Properties predicted by machine learning for known or invented materials

B5AsN4 (P1) by ML-r2SCAN+rVV10 => shear modulus 114 GPa
Pd, dilute limit of Ru doping by ML-r²SCAN => heat of solution from its element 0.49 eV